Q: What does ML-HSE give for Ba3Sb2 in P-3m1?
A: The estimated band gap Eg is 0.8 eV.